{"compound": "Tl2NiMnO6", "space_group": "R3", "method": "ML-r²SCAN+U shifted to the HSE06 gap", "n_∞": 2.67}
{"compound": "Na2GeCl4", "space_group": "Pbam", "method": "ML-r²SCAN", "ω_LO,max at Γ [cm^-1]": 271}
{"compound": "Cs3HfF7", "space_group": "P4/mbm", "method": "ML-r²SCAN+U", "largest frequency gap in the phonon band structure [cm^-1]": 123}
{"compound": "ordered NbW1.5Mo1.5", "space_group": "Immm", "method": "ML-r²SCAN", "average interband contribution to Im(ε) in the 800–2500 nm range": 37.0}
{"compound": "YCuF4", "space_group": "C2", "method": "ML-r²SCAN shifted to the HSE06 gap", "n_∞": 1.580}
{"compound": "Pt8Al", "space_group": "I4/mmm", "method": "ML-r²SCAN", "density [g/cm^3]": 19.4}
{"compound": "C7H4Ag2O6S", "space_group": "P-1", "method": "ML-r²SCAN+rVV10 shifted to the HSE06 gap", "index of refraction at 589 nm": 1.91}
{"compound": "Zn16Ag5Pd4", "space_group": "P3m1", "method": "ML-r²SCAN", "imaginary dielectric function ε_2 (interband only) at 3 eV": 9.7}